Estimates for ideal, clean interfaces

[ML-r²SCAN+rVV10] Fm-3m Rh(100) on P-1 HfZrO4(110) [baddeleyite (110)] (remark: this method failed a lab check: work of separation): work of separation = 1.81 J m⁻²
[ML-r²SCAN+rVV10] rhombohedral Pt3Te4(0001) on top of rhombohedral Ba3Nb2O8(0001) (remark: this method failed a lab check: work of separation): work of separation = 0.33 J m⁻²
[ML-r²SCAN+rVV10] hexagonal HfB2(10-11) on top of rhombohedral Bi2Te3(0001) (remark: this method failed a lab check: work of separation): work of separation = 0.97 J m⁻²
[ML-r²SCAN+rVV10] R-3c Ba3W2O9(11-20) on P42/mnm GeO2(100): work of separation = 0.56 J m⁻²
[ML-r²SCAN+rVV10] cubic TiRu(110) on top of cubic Ir(111): work of separation = 5.59 J m⁻²
[ML-r²SCAN+rVV10] cubic CaO(100) on top of orthorhombic Na2PtO2(010): work of separation = 0.64 J m⁻²
[ML-r²SCAN+rVV10] β-Mn-type Mo3Al2C(110) on top of cubic Lu2Ti2O7(110) (remark: this method failed a lab check: work of separation): work of separation = 1.58 J m⁻²
[ML-r²SCAN+rVV10] cubic BeSe(110) on top of orthorhombic CaH2(100): work of separation = 1.03 J m⁻²